ML-DFT (PBEsol) gives the (112) surface of IrSc3Si2 (P-4m2) a work function of 3.72 eV.
ML-r2SCAN meta-GGA gives the (113) face of Ca2Ag5Au4 (#69) a work function of 3.90 eV.
ML-r2SCAN+rVV10 predicts that the (11-23) face of Fe3In2S2 (#166) has a work function of 4.45 eV.
ML-r2SCAN meta-GGA predicts that the (0001) face of Sc5Sb3N (#193) has a work function of 2.87 eV.
ML-r2SCAN meta-GGA gives the (10-11) face of NbBi2 (#180) a work function of 4.19 eV.
ML-r2SCAN meta-GGA predicts that the (001) face of Tb6Cr3Ga19Au6 (#12) has a work function of 4.24 eV.
ML-RPBE predicts that the (10-1) face of NbAl2ZnPd9 (#12) has a work function of 4.41 eV.
ML-r2SCAN meta-GGA gives the (150) face of Ca2AuZn5 (#63) a work function of 3.38 eV.
ML-r2SCAN meta-GGA gives the (10-1) surface of BaPt2In2 (P21/m) a work function of 3.29 eV.
ML-r2SCAN meta-GGA predicts that the (112) face of Ti2CrRh (#123) has a work function of 3.81 eV.
ML-r2SCAN meta-GGA gives the (021) face of Mg2Rh3Ga5 (#72) a work function of 4.18 eV.
ML-r2SCAN meta-GGA predicts that the (021) face of Co2ZnAl3 (#65) has a work function of 4.29 eV.
ML-r2SCAN meta-GGA gives the (110) face of La9C56 (#12) a work function of 2.99 eV.
ML-r2SCAN meta-GGA predicts that the (01-12) face of Ba3Ru2IrO9 (#166) has a work function of 3.27 eV.
ML-r2SCAN meta-GGA predicts that the (10-10) face of Sr3Ca2In10Ni6Rh9 (#186) has a work function of 3.44 eV.
ML-r2SCAN meta-GGA gives the (101) face of Ir3Pb4 (#62) a work function of 3.97 eV.